Surrogate-model predictions

zinc oxide, vacancy-assisted diffusion of substitutional La on Zn sites, 1- charge state / ML-predicted r²SCAN / migration barrier 1.58 eV
zinc-blende SiGe in F-43m, Hf on Si's site next to P on Ge's site, an ordered alloy / ML-estimated HSE06 / binding energy (positive if they attract) (Hf_Si(0) + P_Ge(+1) → Hf_Si–P_Ge(+1)) 0.41 eV
sapphire (aluminum oxide), pair made of Ti on the Al site and Li on the Al site / surrogate HSE06 / binding energy (positive if they attract) (Li_Al(0) + Ti_Al(+1) → Li_Al–Ti_Al(+1)) 0.5 eV
4H-silicon carbide, pair made of Sn on the Si site and a Si antisite on the C site / ML-predicted HSE06 (remark: shallow levels aren't counted) / transition level above valence band (+1/0) 0.58 eV
carbon in Fd-3m, pair made of interstitial O and the C self-interstitial / ML-estimated HSE06 / binding energy (positive if they attract) (C_i(+1) + O_i(0) → C_i–O_i(+1)) 3.58 eV
2H-molybdenum disulphide, pair made of interstitial vanadium and W on the Mo site / ML-HSE06 (remark: shallow levels aren't counted) / transition level above valence band (+1/0) 1.2 eV
alpha-quartz silica in P3221, pair made of F on the O site and Br on the O site / estimated HSE06 / binding energy (positive if they attract) (Br_O(+1) + F_O(+1) → Br_O–F_O(+2)) -0.47 eV
tungsten, vacancy-assisted diffusion of substitutional La on W sites / ML-estimated r²SCAN / migration barrier 2.26 eV
gallium antimonide, pair made of interstitial F and the Sb vacancy / ML-HSE06 / binding energy (positive if they attract) (Fermi level at the valence band's top) 1.24 eV
GaAs in F-43m, Bi migration by the interstitial mechanism, zinc-blende, charge +1 / surrogate HSE06 / migration barrier 1.07 eV
m-hafnia, pair made of Y on the Hf site and Na on the Hf site / ML-HSE06 / binding energy (positive if they attract) (Na_Hf(-3) + Y_Hf(-1) → Na_Hf–Y_Hf(-4)) -0.56 eV
β-silicon nitride, pair made of interstitial Cr and C on the Si site / ML-estimated HSE06 (remark: shallow levels aren't counted) / transition level above valence band (+1/0) 2.65 eV
gallium nitride, pair made of the Ga vacancy and Cl on the N site / ML-HSE06 (remark: shallow levels aren't counted) / transition level above valence band (0/-1) 1.56 eV
rhombohedral LAO, pair made of As on the O site and As on the Al site / estimated HSE06 (remark: shallow levels aren't counted) / transition level above valence band (+5/+3) 1.24 eV
zinc-blende ZnSe in F-43m, Mn on Zn's site next to Sn on Zn's site / ML-estimated HSE06 / binding energy (positive if they attract) (Mn_Zn(0) + Sn_Zn(+2) → Mn_Zn–Sn_Zn(+2)) 0.19 eV
zircon-type hafnium silicate, pair made of a Si antisite on the Hf site and Cu on the Si site / ML-HSE06 / binding energy (positive if they attract) (Cu_Si(-1) + Si_Hf(0) → Cu_Si–Si_Hf(-1)) 1.22 eV
fluorite-type calcium fluoride in Fm-3m, In diffusing interstitially, 1+ charge state / estimated HSE06 / migration barrier 1.15 eV
aluminum arsenide, Au diffusing interstitially, 1+ charge state / ML-predicted r²SCAN / migration barrier 0.47 eV
CuAu-I ordered InGaAs2 in P-4m2, pair made of Si on the Ga site and N on the As site, alloy with ordered site occupancy / surrogate HSE06 / binding energy (positive if they attract) (N_As(0) + Si_Ga(+1) + 2 e⁻ → N_As–Si_Ga(-1)) 0.06 eV
orthorhombic yttrium fluoride in Pnma, B diffusing interstitially, 1- charge state / ML-r²SCAN / migration barrier 1.07 eV
h-BN in P63/mmc, Al on B's site next to Ga on B's site / ML-HSE06 (remark: shallow levels aren't counted) / transition level below conduction band (0/-2) 0.8 eV
aluminum nitride, pair made of interstitial Co and Zr on the Al site / ML-predicted HSE06 / binding energy (positive if they attract) (Zr_Al(0) + Co_i(+1) → Zr_Al–Co_i(+1)) 0.63 eV
tetragonal rutile tin dioxide, pair made of P on the O site and Nb on the Sn site / surrogate HSE06 / binding energy (positive if they attract) (Nb_Sn(+1) + P_O(+3) → Nb_Sn–P_O(+4)) -0.51 eV
magnesium oxide, pair made of interstitial vanadium and the O vacancy / surrogate HSE06 (remark: shallow levels aren't counted) / transition level above valence band (+5/+3) 1.38 eV